This document contains no calculations or measurements, only machine-learned estimates of what each named method would give. Some random noise has been added.

Density functional theory with ML-predicted HSE06 puts the complex binding energy (sum of the two neutral formation energies minus that of the neutral pair) for a complex of Mn occupying one N site and the Cr_i defect at nearest-neighbour separation in Si2N2O at about 4.6 eV.
System: the nearest-neighbour configuration of a vacant O site and substitutional Pt on the Cu site in cuprite Cu2O; functional: ML-predicted HSE06; pairing energy (isolated neutral defects minus neutral pair, positive if bound): 1.1 eV.
This section concerns a pair of adjacent defects in HfZrO4 (Pc) comprising Ge on the Zr sublattice and N at a site normally held by O, whose pair stabilization energy (energy saved by combining two neutral defects into a neutral complex) in ML-predicted HSE06 is 0.1 eV.
Evaluating the defect-pair binding energy (all species neutral, positive for attraction) for a single O atom replacing Te and H substituting for Te side by side in CdTe with ML-predicted HSE06 gives 0.4 eV.
With exchange and correlation described by ML-predicted HSE06, the pair binding energy (energy of the isolated neutral defects minus that of the neutral pair) for N substituting for O next to substitutional P on the Hf site in polar orthorhombic HfO2 is 4.7 eV.
With ML-predicted HSE06, the defect binding energy (pair and separate parts all uncharged, positive means bound) for the nearest-neighbour pair of the As_N substitutional defect and one H atom in an interstitial position in cubic BN is about 0.7 eV.
Modelling cubic BN with an interstitial Na atom sitting right next to a single Ni interstitial with ML-predicted HSE06, one finds that the pair binding strength (energy by which the neutral pair lies below its separate neutral constituents) is 3.5 eV.
ML-predicted HSE06 | the nearest-neighbour configuration of an interstitial Pd atom and Cl at a site normally held by S in WS2 (P63/mmc) | neutral-pair binding energy | -0.1 eV
Going by ML-predicted HSE06, the pair binding energy for the first-neighbour pair formed by Sr substituting for Hf and the Re_Zr substitutional defect in Hf0.5Zr0.5O2 in hafnia's polar orthorhombic form, with Hf and Zr in alternate (001) planes (remark: all defects neutral) should be 1.96 eV.
As for a pair of adjacent defects in 3C-SiC comprising the Zn_i defect and the N_C substitutional defect, the pair binding energy (energy of the isolated neutral defects minus that of the neutral pair) with ML-predicted HSE06 comes out at 0.9 eV.
Modelling the nearest-neighbour pair of Se occupying one O site and a single Sn atom replacing Hf in hafnon, HfSiO4 with ML-predicted HSE06, one finds that the pairing energy (isolated neutral defects minus neutral pair, positive if bound) is 1.30 eV.
The ML-predicted HSE06 defect binding energy (pair and separate parts all uncharged, positive means bound) for a defect pair in quartz-type GeO2 with one Sc atom in place of a host Ge atom next to the Ge vacancy is 3.64 eV.
The pairing energy (isolated neutral defects minus neutral pair, positive if bound) that ML-predicted HSE06 assigns to a defect pair in MgO (Fm-3m) with Sc occupying one Mg site next to the Br_O substitutional defect is 0.3 eV.
The value we adopt for the ML-predicted HSE06 defect binding energy (pair and separate parts all uncharged, positive means bound) of the Mg_Ti substitutional defect immediately neighbouring the Br-on-O substitution in anatase TiO2 is 4.2 eV.
The short answer is that the ML-predicted HSE06 association energy (energy released on pairing, with all species neutral) for C with the Be-on-C substitution sitting right next to a single Si atom replacing C is 2.1 eV.
